Formula; Symmetry; System; Functional; Remark; Result
AlNiLa₂O₆; R3̄; -; ML-r2SCAN+U; without LO-TO splitting; highest phonon wavenumber at q = 0 (without LO–TO splitting) 699 cm^-1
tantalum nitride (101̄1) (P6̄m2) deposited on BaTiSi₃O₉(112̄0); -; -; ML-r2SCAN+rVV10; this method failed a lab check; W_sep 2.73 J/m²
Fm-3m KF(100) on P-6m2 TaN(10-10); -; -; ML-r2SCAN+rVV10; this method failed a lab check; W_sep 0.39 J/m²
lithium telluride (110) deposited on nickel monosilicide (111); -; -; ML-r2SCAN+rVV10; this method failed a lab check; W_sep 1.20 J/m²
Ba3Zr2O7; Cmc21; (100) surface; ML-r²SCAN; -; valence band maximum below the vacuum level 3.96 eV
BiInO₃(022̄1) slab; R3̄c; -; an ML model of the study of adsorption in HSE06 (starting from r2SCAN's structures); -; E_ads of OH (HSE06) 1.15 eV
Pm-3m PrMg(100) on Fm-3m ZnO(100), fit 2; -; -; ML-r2SCAN+rVV10 with HSE06 band edges; "this method failed a lab check; 4f levels left out"; n-type barrier height -0.13 eV
BiSb₃; Pmm2; -; ML-HSE06; -; predicted VBM–CBM gap 0.00 eV
Pb₃₁CaSe₃₂; Pm3̄m; -; ML-HSE06; -; predicted VBM–CBM gap 0.69 eV
Rh; I4/mmm; silicon dissolved at low concentration; ML-r²SCAN; -; E_sol relative to the pure solute element -1.54 eV
amorphous As31La28Y27Ta14 oxide; -; -; ML-HSE06; a learned potential made the glass; predicted electronic gap counting tail states 5.02 eV
TiTe5Rh2; P-4m2; -; ML-r²SCAN; -; bulk elastic modulus 35.5 GPa